Machine-learning estimates, not calculations

compound; theory; work of separation [J m⁻²]
P-3m1 ZrTe2(0001) on Pm-3m ZrIr3(100); surrogate r2SCAN+rVV10; 1.86